These notes report only estimates from a machine-learned model of what the named methods would give, not calculations or measurements. Some random noise has been added.

Note that the ML-estimated r²SCAN+rVV10 interfacial work of separation for titanium disilicide (001) (C54 type) covered first with nitrogen at an areal density of 4.3 nm^-2 and then with platinum(001) (remark: this method has passed no lab check, and failed one on pairs that react) is 4.1 J/m2.
ML-estimated r²SCAN+rVV10 | beryllium(0001) in contact with Nb-terminated aluminium diboride-type niobium diboride (0001) across an interface containing 13.7 atoms/nm² of boron (remark: this method has passed no lab check, and failed one on pairs that react) | film-substrate work of separation (including relaxation, with the impurity remaining on the surface where it is more stable) | about 4.3 J/m2
We report the ML-estimated r²SCAN work of separation (relaxed, with the impurity staying on whichever surface gives the lower energy) for the AgMg(110)/ilmenite-type zinc metatitanate (0001) interface after the addition of oxygen at a coverage of 0.42 ML (remark: not checked against measurements) as 1.2 J/m2.
What does ML-estimated r²SCAN+rVV10 give for the work of separation (relaxed, with the impurity staying on whichever surface gives the lower energy) of BaO-terminated cubic perovskite-type barium zirconate (001) covered first with an amount of fluorine equivalent to 0.33 ML and then with gold(111) (remark: this method failed a lab check: a work of adhesion's change between two substrates)? 0.5 J/m2.
Q: What is the ML-estimated r²SCAN+rVV10 relaxed work of separation (cost per unit area of detaching the film, with the impurity on the more favourable face) for B-type pentoxide-type niobium pentoxide (110) coated with iridium(111), with 0.50 ML of hydrogen at the boundary (remark: this method failed a lab check: a work of adhesion's change between two substrates)? A: 1.0 J/m2.
This section concerns the nickel monoaluminide (110)-on-WSi-terminated W5Si3-type pentatungsten trisilicide (110) interface carrying 5.2 atoms/nm² of oxygen (remark: not checked against measurements), whose interfacial work of separation (both surfaces relaxed, impurity retained by the one that binds it more strongly) in ML-estimated r²SCAN is about 1.44 J/m2.
The entry for Re-terminated rhenium diboride-type rhenium diboride (0001) coated with platinum(001), with oxygen at 0.18 monolayer coverage at the boundary (remark: not checked against measurements) records the ML-estimated r²SCAN relaxed film-substrate work of separation as 4.2 J/m2.
The predicted impurity-modified work of separation for magnesium(0001) on FeB-type titanium monoboride (210) with a sheet density of 1.0e15 carbon atoms per cm² between them (remark: not checked against measurements), using ML-estimated r²SCAN, is 1.8 J/m2.
For a film of lanthanum(111) on rock salt-type hafnium carbide (001) with 1.00 ML of phosphorus at the interface (remark: this method has passed no lab check, and failed one on pairs that react), we find the ML-estimated r²SCAN+rVV10 relaxed interfacial work of separation to be 1.2 J/m2.
If ML-estimated r²SCAN+rVV10 is used for iridium(001) bonded to rhenium trioxide-type rhenium trioxide (110) with hydrogen at a dose of 9.3e14 cm^-2 in between (remark: this method has passed no lab check, and failed one on pairs that react), the resulting interfacial work of separation (both surfaces relaxed, impurity retained by the one that binds it more strongly) is 0.72 J/m2.
Next is the bismuth(0001)/Ti-terminated 211 MAX-type Ti2AlN(0001) stack with 11.4 atoms/nm² of sulfur between the layers (remark: this method has passed no lab check, and failed one on pairs that react), where ML-estimated r²SCAN+rVV10 puts the work of separation after relaxation at 0.6 J/m2.
Method: ML-estimated r²SCAN+rVV10; property: relaxed work of separation; structure: gold(001) bonded to scheelite-type calcium molybdate (001) with boron at 12.9 atoms per nm² in between (remark: this method failed a lab check: a work of adhesion's change between two substrates); value: about 0.8 J/m2.
At the ML-estimated r²SCAN+rVV10 level, the work of separation for copper(111) in contact with pseudobrookite-type tantalum(V) nitride (011) across an interface containing chlorine at a dose of 5.3e14 cm^-2 (remark: this method failed its lab check) is 0.74 J/m2.
For the separation energy per unit area (after relaxation, impurity kept on the side that minimizes the energy) for the tungsten(110)/Fe2P-type palladium silicide (0001) stack with 4.2 atoms/nm² of chlorine between the layers (remark: this method has passed no lab check, and failed one on pairs that react), the ML-estimated r²SCAN+rVV10 value is 1.7 J/m2.
ML-estimated r²SCAN puts the work of separation for the lead(111)/Nb-terminated aluminium diboride-type niobium diboride (0001) junction incorporating an amount of fluorine equivalent to 0.71 ML (remark: not checked against measurements) at about 0.60 J/m2.
For the relaxed separation work (lower of the values for leaving the impurity on the film or on the substrate) for the lead(001)/B-terminated aluminium diboride-type niobium diboride (0001) boundary decorated with 0.50 ML of hydrogen (remark: this method has passed no lab check, and failed one on pairs that react), the ML-estimated r²SCAN+rVV10 value is 1.2 J/m2.
The predicted relaxed adhesion energy (work per area to split the interface, minimized over which surface keeps the impurity) for cadmium(0001) bonded to matlockite-type lanthanum oxybromide (001) with chlorine at an areal density of 11.6 nm^-2 in between (remark: this method failed a lab check: a work of adhesion's change between two substrates), using ML-estimated r²SCAN+rVV10, is about 0.3 J/m2.
With the ML-estimated r²SCAN functional, the relaxed work of separation (impurity left on the energetically preferred surface) for cadmium(0001) on alumina(100) (β-gallia type) with sulfur at 1/2 monolayer coverage between them (remark: not checked against measurements) works out to 0.09 J/m2.
